Estimated by a model fitted to DFT

CoF2(101) (P4_2/mnm) on Te(10-10) (P3_121)
functional: estimated r²SCAN+rVV10
work of separation per unit area: 0.31 J/m^2

Fd-3m LaNi2(100) on I4/mmm TiGa3(001)
functional: estimated r²SCAN+rVV10
work of separation per unit area: 3.15 J/m^2

BaAg2(011) (Imma) on CdZnTe2(100) (P-4m2) [zincblende (110)]
functional: estimated r²SCAN+rVV10
remark: this method failed a lab check: work of separation
work of separation per unit area: 0.82 J/m^2

Cr5B3(101) (I4/mcm) on Cs2TeBr6(100) (Fm-3m)
functional: estimated r²SCAN+rVV10
remark: this method failed a lab check: work of separation
work of separation per unit area: 0.58 J/m^2

AuSn(10-11) (P6_3/mmc) on ThRh3(110) (Pm-3m)
functional: estimated r²SCAN+rVV10
work of separation per unit area: 3.52 J/m^2

MnBi(10-10) (P6_3/mmc) on WSi2(001) (I4/mmm)
functional: estimated r²SCAN+rVV10
work of separation per unit area: 1.55 J/m^2

Ge(110) (Fd-3m) on ZnO(10-10) (P6_3mc)
functional: estimated r²SCAN+rVV10
work of separation per unit area: 1.22 J/m^2

Nb2GaC(0001) (P6_3/mmc) on HgPo(110) (Fm-3m)
functional: estimated r²SCAN+rVV10
work of separation per unit area: 2.95 J/m^2

WO3(−101) covered by V(110)
functional: estimated r²SCAN+rVV10
remark: this method failed a lab check: a work of adhesion's change between two substrates
interface separation energy: 2.25 J/m^2

V3B4(001) (Immm) on TiGe2(111) (Fddd)
functional: estimated r²SCAN+rVV10
work of separation per unit area: 3.79 J/m^2

RuAl(110) (Pm-3m) on LaPd3(100) (Pm-3m)
functional: estimated r²SCAN+rVV10
work of separation per unit area: 3.56 J/m^2

TiIr3(100) (Pm-3m) on NdCd(111) (Pm-3m)
functional: estimated r²SCAN+rVV10
work of separation per unit area: 4.05 J/m^2

Mo(100) (Im-3m) on TiGe2(111) (Fddd)
functional: estimated r²SCAN+rVV10
work of separation per unit area: 4.07 J/m^2

YH2(111) (Fm-3m) on Li3P(10-10) (P6_3/mmc)
functional: estimated r²SCAN+rVV10
remark: this method failed a lab check: work of separation
work of separation per unit area: 0.72 J/m^2

Ca(111) (Fm-3m) on TbZn(110) (Pm-3m)
functional: estimated r²SCAN+rVV10
work of separation per unit area: 1.47 J/m^2

LaNi2(100) (Fd-3m) on HfW2(110) (Fd-3m)
functional: estimated r²SCAN+rVV10
work of separation per unit area: 4.03 J/m^2

ZrOS(110) (P2_13) on Cu3NbSe4(110) (P-43m)
functional: estimated r²SCAN+rVV10
work of separation per unit area: 0.9 J/m^2

I41/a SrAu2O4(112) on P-421m BaS3(100)
functional: estimated r²SCAN+rVV10
work of separation per unit area: 1.32 J/m^2

ZnPdF6(0001) (R-3) on GaSe(0001) (P6_3/mmc)
functional: estimated r²SCAN+rVV10
work of separation per unit area: 0.42 J/m^2

Ru2Si(001) (Pnma) on BiGaO3(100) (Pcca)
functional: estimated r²SCAN+rVV10
remark: this method failed a lab check: work of separation
work of separation per unit area: 1.77 J/m^2

Pd2Si(10-10) (P-62m) on B(10-11) (R-3m)
functional: estimated r²SCAN+rVV10
remark: this method failed a lab check: work of separation
work of separation per unit area: 3.07 J/m^2

SrSnO3(010) (Pnma) on MgAl2O4(100) (Fd-3m)
functional: estimated r²SCAN+rVV10
work of separation per unit area: 2.49 J/m^2

AuZn(100) (Pm-3m) on TaSb2(20-1) (C2/m)
functional: estimated r²SCAN+rVV10
work of separation per unit area: 1.63 J/m^2

PtCoO2(11−20) covered by Ga(010)
functional: estimated r²SCAN+rVV10
remark: this method has passed no lab check, and failed one on pairs that react
interface separation energy: 2.54 J/m^2